| Formula | Symmetry | Case | Theory | Remark | Result |
|---|---|---|---|---|---|
| MoBi8O6 | P2/m | (101) surface | ML-r2SCAN meta-GGA | - | E$_{surf}$ 0.21 J/m² |
| AlAgGe$_3$Se$_2$S$_{10}$ | I$\bar{4}$2d, #122 | substitutional Si on the Al site ($\mathrm{Si_{Al}}$) | ML-r2SCAN+rVV10 with HSE06 band edges | further charges may be stable | donor level (+1/0) above E$_v$ 1.89 eV |